rhombohedral CoF₆Ga [R3̄, #148]
functional: ML-r2SCAN+U
shear modulus G: 51 GPa

tetragonal Au₅Ga₄ [I4/mmm, #139]
functional: ML-DFT (r2SCAN)
formation energy: -0.05 eV per atom

monoclinic Ba₂Na₂O₆ [C2/m, #12]
functional: ML-DFT (r2SCAN)
average electron effective mass: 0.97 mₑ

face-centered cubic rhodium(100) with a monoclinic magnesium metagermanate (110) overlayer
functional: ML-r2SCAN+rVV10
remark: this method failed a lab check
work of separation: 1.46 J/m²